| Formula | Symmetry | Theory | Shear modulus [GPa] |
|---|---|---|---|
| VFe14Ir | No. 65 | ML-r2SCAN | 80 |